Surrogate-model predictions

SiC (F-43m), F(i), q = +1, 3C by surrogate r2SCAN -> long-range migration barrier 2.4 eV
HfO2, interstitial Cr atom with charge +2, monoclinic by ML-r2SCAN -> kinetic barrier to long-range diffusion 2.88 eV
BN (P63/mmc), Bi migration by the interstitial mechanism, hexagonal, charge +1 by estimated r2SCAN -> migration barrier 0.22 eV
tetragonal ZrO2, Pd on interstitial sites with charge +2 by ML-estimated r2SCAN -> migration enthalpy 2.29 eV